Within ML-r2SCAN+rVV10 shifted to the HSE06 gap, HfZrIr₂S₈ (P3̄, #147) is found to have a maximum theoretical PV efficiency for a 0.5-micrometer-thick absorber (direct absorption only) of 27 %.

Within ML-r2SCAN+rVV10, CsAgMgO₂ (Cmme, #67) is found to have a m_h* along c of 1.6 m0.

TiPd₅ (Cmmm, #65) was studied in ML-DFT (r2SCAN), where its interband part of Im ε(ω) at a photon energy of 0.5 eV equals 46.

Within ML-DFT (r2SCAN), CaSr₂F₆ (C2/m, #12) is found to have a frequency of the strongest IR mode of 258 1/cm.

Ca₃Hf₆N₈ (P3̄m1, #164) was studied in ML-DFT (r2SCAN), where its mean imaginary dielectric constant ε₂ due to interband transitions at wavelengths of 800 to 2500 nm equals 25.

LaY₄ZrPt₁₈ (R3̄m, #166) was studied in ML-DFT (r2SCAN), where its DOS(E_F) equals 0.7 per eV per atom.

Within ML-r2SCAN shifted to the HSE06 gap, PdTaVO₆ (P2₁, #4) is found to have an estimated absorption onset energy minus bandgap of 0.09 eV.

Within ML-DFT (r2SCAN), Y₂Ti₄ZnAl (P3̄m1, #164) is found to have a R_min at the reflectivity dip of 50 %.